Fe₄Cr (Fmmm, no. 69), (111) surface plane | ML-DFT (r2SCAN) | specific surface energy 2.57 J/m^2